| crystal | symmetry | theory | result |
|---|---|---|---|
| NaBiSe2 | Fd-3m, No. 227 | ML-HSE06 | predicted bandgap 2.1 eV |
| Sr3AmRhO6 | P-1 | ML-r²SCAN | conduction-band effective mass 22 m₀ |